Neural-network predictions for materials that may not exist (not calculations)

crystal & space group & theory & remark & result \\
\hline
Sr0.5Pb0.5Zr0.25Sn0.75O3/Sr0.5Pb0.5ZrO3 on YLuO3(001) & - & an ML model of a dielectric-dependent hybrid+SOC & this method failed a lab check & barrier height for holes going from the first layer to the second layer -0.4 eV \\
tetragonal Be$_7$GeN$_6$ & P-4m2 & ML-DD-RSH-CAM & - & estimated E$_g$ 5.2 eV \\
monoclinic Ti$_4$Al$_2$Si$_6$Ge$_3$Ru$_{12}$(100) & P2$_1$/c & an ML model of the study of adsorption in HSE06+D4 (starting from r2SCAN's structures) & - & ΔE$_{ads}$ of H (HSE06-D4) -0.7 eV \\
tetragonal CuZr$_2$O$_5$ & I4/m & ML-r²SCAN & - & CBM effective mass 4 mₑ \\